Estimated by a model fitted to DFT

According to ML-predicted HSE06, a nearest-neighbor pair of Nb on the Ga site and a Fe atom occupying a Ga site in wurtzite GaN (remark: shallow levels aren't counted) has a transition level below conduction band (+2/+1) of 1.6 eV. According to surrogate HSE06, tantalum at a silicon site next to interstitial fluorine in 4H-SiC (P63mc) (remark: shallow levels aren't counted) has a ε(0/-1) measured down from the conduction band edge of 0.43 eV. According to ML-estimated HSE06, the Se_S-Ni_i complex in 2H-WS2 has a complex binding energy with E_F at the conduction band's bottom of -0.03 eV. At the estimated HSE06 level, the Be-on-Si substitution next to the H_i defect in silicon shows a binding energy of the complex formed via Be_Si(-2) + H_i(+1) → Be_Si–H_i(-1) of 1.59 eV. According to surrogate HSE06, a nearest-neighbor pair of a Cu atom at an interstitial site and a B atom occupying a Hf site in HfO2 (Pca21) (remark: shallow levels aren't counted) has a thermodynamic charge transition level (+2/+1) from the valence band of 0.96 eV. According to ML-r2SCAN, Au interstitial in charge state -1 in ZrO2 (tetragonal) has a kinetic barrier to long-range diffusion of 1.25 eV. According to surrogate HSE06, the first-neighbour pair formed by a single H interstitial and one Ca atom in place of a host Ga atom in crystalline InGaZnO4, with Ga and Zn ordered in rows has a binding energy associated with Ca_Ga(0) + H_i(+1) → Ca_Ga–H_i(+1) of 0.44 eV. According to estimated HSE06, W on In's site next to interstitial Na in bixbyite In2O3 has a Fermi-level-dependent binding energy at the host's own trapped hole's level of -1.02 eV. At the surrogate HSE06 level, the nearest-neighbour configuration of the Cr interstitial and Fe occupying one Al site in θ-Al2O3 shows a binding energy (positive if they attract) (Fermi level at the valence band's top) of -0.82 eV. At the ML-predicted HSE06 level, the +1 state of interstitial Br in zinc-blende ZnS shows a rate-limiting migration barrier of 0.75 eV. According to ML-HSE06, substitutional C on the La site and Ga at a site normally held by Al side by side in rhombohedral LaAlO3 (R-3c) has a binding energy for C_La(+2) + Ga_Al(0) → C_La–Ga_Al(+2) of 0.21 eV. At the ML-predicted HSE06 level, the nearest-neighbour configuration of P occupying one Si site and a single Li interstitial in α-quartz SiO2 shows a binding energy (attraction positive) for P_Si(-1) + Li_i(-1) → P_Si–Li_i(-2) of 0.44 eV.